Estimated by a model fitted to DFT

La(111) on CaO(110) (rock salt structure) by ML-r2SCAN+rVV10 (remark: this method failed a lab check: a work of adhesion's change between two substrates) → interfacial work of separation 1.68 J m⁻²
hexagonal NiSb (10-11)/anti-ThCr2Si2-type Gd2BiO2 (001) stack by ML-r2SCAN+rVV10 → interfacial work of separation 2.37 J m⁻²
CsCl-type TiRe (110)/hexagonal HfB2 (0001) stack by ML-r2SCAN+rVV10 → interfacial work of separation 6.16 J m⁻²
rhombohedral KNdTe2 (10-11)/hexagonal SrAgP (10-10) stack by ML-r2SCAN+rVV10 → interfacial work of separation 0.71 J m⁻²